Machine-learning estimates, not calculations

rutile SnO2, P on Sn's site next to W on Sn's site by surrogate HSE06 => fixed-charge binding energy for P_Sn(+1) + W_Sn(+1) → P_Sn–W_Sn(+2) 0 eV
crystalline InGaZnO4, with Ga and Zn ordered in rows, arsenic in place of one indium atom next to a Cr_i interstitial by estimated HSE06 (remark: shallow levels aren't counted) => energy of the +4/+3 transition above the valence band top 1.34 eV
ZrSiO4 (I41/amd), nearest-neighbor pair of Zn at a Zr site and F at an O site by surrogate HSE06 => binding energy for all-neutral constituents 5.8 eV
α-Al2O3, F on O's site next to interstitial Co by ML-HSE06 => pair binding energy at total charge +2 -0.27 eV
tetragonal ZrO2, Ru(i) carrying total charge +3 by surrogate r2SCAN => migration enthalpy 2.77 eV
α-quartz SiO2, nearest-neighbour configuration of Se occupying one O site and the Fe interstitial by ML-estimated HSE06 => energy released by the reaction Se_O(0) + Fe_i(+1) → Se_O–Fe_i(+1) 0.28 eV
fluorite CaF2, Be-on-Ca substitution as a nearest neighbour of the Se-on-F substitution by ML-estimated HSE06 => charge-conserving binding energy for Be_Ca(0) + Se_F(-1) → Be_Ca–Se_F(-1) 1.6 eV
tetragonal SrTiO3, single P atom replacing O in the first coordination shell of Ag occupying one Ti site by surrogate HSE06 => binding energy when E_F lies at the conduction band's bottom 0.12 eV
zinc-blende InP, nearest-neighbor pair of a Li atom at an interstitial site and F replacing a P atom by ML-HSE06 => binding energy (positive if they attract) (between neutral defects) 0.52 eV
HfZrO4 (Pc), single F interstitial and one F atom in place of a host O atom side by side, an ordered alloy by ML-HSE06 (remark: shallow levels aren't counted) => 0/-2 thermodynamic level below the CBM 0.33 eV
polar orthorhombic HfO2, single Lu atom replacing Hf next to the Zr_Hf substitutional defect by ML-predicted HSE06 => complex binding energy for total charge 0 -0.01 eV
SiC, Bi_C–V_C pair [-2], 4H by surrogate r2SCAN => migration barrier 4.2 eV
bixbyite Y2O3, Te on O's site next to W on Y's site by ML-HSE06 (remark: shallow levels aren't counted) => ε(0/-1) − E_V 4.91 eV
hexagonal BN, C_i-Cl_i complex by surrogate HSE06 (remark: shallow levels aren't counted) => E(0/-1) − E_VBM 3.27 eV
monoclinic Ga2O3, Li_Ga-Se_O pair by surrogate HSE06 (remark: shallow levels aren't counted) => +4/+2 level, VBM-referenced 1.52 eV
zinc-blende GaP (F-43m), nearest-neighbour pair of the F-on-P substitution and the Be-on-Ga substitution by ML-HSE06 => fixed-charge binding energy for Be_Ga(-1) + F_P(0) → Be_Ga–F_P(-1) 0.58 eV